Surrogate-model predictions

With ML-r2SCAN+rVV10, we obtain for a Fd3̄m TiW(111) [bcc (111)]/Fm3̄m Pb(111) stack a work of separation (WoS) of 2.43 J/m2. With ML-r2SCAN+rVV10, we obtain for Fm-3m NbN(100) on P4/nmm LaCuOS(001) (remark: this method failed a lab check: work of separation) a work of separation (WoS) of 1.34 J/m2. With ML-r2SCAN+rVV10, we obtain for a P4₂/mnm RuO₂(100)/F4̄3m BP(100) stack (remark: this method failed a lab check: work of separation) a work of separation (WoS) of 3.57 J/m2. With ML-r2SCAN+rVV10, we obtain for a Pnnm Pd₂B(010)/Pnma Ca₂Si(100) stack (remark: this method failed a lab check: work of separation) a work of separation (WoS) of 2.25 J/m2. Calculations on an I4₁/amd LuVO₄(110)/P4/mbm RbAlF₄(100) stack with ML-r2SCAN+rVV10 yield a work of separation (WoS) of 0.95 J/m2. Calculations on a Fd3̄m LaRh₂(110)/F4̄3m GaSb(110) stack with ML-r2SCAN+rVV10 (remark: this method failed a lab check: work of separation) yield a work of separation (WoS) of 2.28 J/m2. With ML-r2SCAN+rVV10, we obtain for a P4/mmm FePt(101)/Pnma MoGe₂(100) stack a work of separation (WoS) of 2.9 J/m2. With ML-r2SCAN+rVV10, we obtain for a Pm3̄m PdCu₃(100)/I4/mcm Fe₂B(001) stack a work of separation (WoS) of 4.51 J/m2. With ML-r2SCAN+rVV10, we obtain for a Fm3̄m Rh₂P(110)/P2₁3 RhSi(110) stack a work of separation (WoS) of 3 J/m2. Calculations on a P6/mmm YSi₂(101̄0)/I4/mcm SrS₂(001) stack with ML-r2SCAN+rVV10 (remark: this method failed a lab check: work of separation) yield a work of separation (WoS) of 1.42 J/m2. With ML-r2SCAN+rVV10, we obtain for a P3₁21 IrGe₄(101̄0)/Pm3̄m TiTc(100) stack a work of separation (WoS) of 4.19 J/m2. With ML-r2SCAN+rVV10, we obtain for a Pm3̄m LuMg(100)/Pnma Ca₂GeO₄(100) stack (remark: this method failed a lab check: work of separation) a work of separation (WoS) of 1.19 J/m2.